Approximate values from a learned model

Calculations on Sb2Se3 (101) with a TiGe2 (010) overlayer with ML-r2SCAN+rVV10 (remark: this method failed a lab check) yield an ideal work of separation of 0.92 J/m^2.
With ML-r2SCAN+rVV10, we obtain for BaZnOS (010) with a NaHoS2 (10-14) overlayer (remark: this method failed a lab check) an ideal work of separation of 0.56 J/m^2.
With ML-r2SCAN+rVV10, we obtain for V3Sn (111) with a B13C2 (0001) overlayer, lattice match 4 (remark: this method failed a lab check) an ideal work of separation of 5.42 J/m^2.
With ML-r2SCAN+rVV10, we obtain for GaAs (110) with a SrTl (111) overlayer (remark: this method failed a lab check) an ideal work of separation of 1.19 J/m^2.
With ML-r2SCAN+rVV10, we obtain for Co2MnSi (111) with a hexagonal BN (0001) overlayer (remark: this method failed a lab check) an ideal work of separation of 0.79 J/m^2.
With ML-r2SCAN+rVV10, we obtain for Lu2O3 (110) with a HfGe2 (010) overlayer (remark: this method failed a lab check) an ideal work of separation of 1.65 J/m^2.
Calculations on AgCuS (010) with a bcc W (100) overlayer with ML-r2SCAN+rVV10 (remark: this method failed a lab check) yield an ideal work of separation of 3.24 J/m^2.
With ML-r2SCAN+rVV10, we obtain for Pm-3m KMgF3(110) on Fd-3m LaPt2(100) (remark: this method failed a lab check) an ideal work of separation of 1.07 J/m^2.
With ML-r2SCAN+rVV10, we obtain for Fm-3m TiN(100) on P63mc CdSe(11-20), fit 2 (remark: this method failed a lab check) an ideal work of separation of 0.62 J/m^2.
Calculations on BP (110) with a NiGe (001) overlayer with ML-r2SCAN+rVV10 (remark: this method failed a lab check) yield an ideal work of separation of 1.97 J/m^2.
Calculations on Fm-3m NaCl(100) on P21/c Mg3P2O8(011) with ML-r2SCAN+rVV10 (remark: this method failed a lab check) yield an ideal work of separation of 0.35 J/m^2.
With ML-r2SCAN+rVV10, we obtain for TaSb2 (20-1) with a TiSi2 (111) (Fddd) overlayer (remark: this method failed a lab check) an ideal work of separation of 1.49 J/m^2.
With ML-r2SCAN+rVV10, we obtain for PdAs2 (100) with an Ag (111) overlayer (remark: this method failed a lab check) an ideal work of separation of 1.65 J/m^2.
Calculations on TaB2 (0001) with an InGaP2 (100) [zincblende (110)] overlayer with ML-r2SCAN+rVV10 (remark: this method failed a lab check) yield an ideal work of separation of 3.22 J/m^2.
Calculations on TiO2 (100) (P42/mnm) with a Ga2AsP (112) [zincblende (110)] overlayer with ML-r2SCAN+rVV10 (remark: this method failed a lab check) yield an ideal work of separation of 0.47 J/m^2.
With ML-r2SCAN+rVV10, we obtain for Ca2Al2O5 (010) with a Li3Sb (110) overlayer (remark: this method failed a lab check) an ideal work of separation of 1.57 J/m^2.
With ML-r2SCAN+rVV10, we obtain for WSe2 (0001) with a Nb3B2 (110) overlayer (remark: this method failed a lab check) an ideal work of separation of 1.42 J/m^2.
Calculations on CoSi (100) with a Mo (110) overlayer with ML-r2SCAN+rVV10 (remark: this method failed a lab check) yield an ideal work of separation of 4.57 J/m^2.
With ML-r2SCAN+rVV10, we obtain for Fm-3m TbAs(100) on Imma Zn2SnO4(001) [spinel (100)] (remark: this method failed a lab check) an ideal work of separation of 1.59 J/m^2.
With ML-r2SCAN+rVV10, we obtain for GeAsSe (001) with an YScO3 (100) overlayer (remark: this method failed a lab check) an ideal work of separation of 0.42 J/m^2.
With ML-r2SCAN+rVV10, we obtain for Gd2Sn2O7 (110) with a rhombohedral Al2O3 (0001) overlayer (remark: this method failed a lab check) an ideal work of separation of 1.61 J/m^2.
Calculations on CdAs2O6 (10-10) with a V2GaC (0001) overlayer, lattice match 2 with ML-r2SCAN+rVV10 (remark: this method failed a lab check) yield an ideal work of separation of 4.84 J/m^2.
With ML-r2SCAN+rVV10, we obtain for Pnma Ni2Si(001) on P-3m1 CaO2H2(0001) (remark: this method failed a lab check) an ideal work of separation of 0.66 J/m^2.
Calculations on Fm-3m Pt(110) on I-42d AgGaS2(103) with ML-r2SCAN+rVV10 (remark: this method failed a lab check) yield an ideal work of separation of 2.31 J/m^2.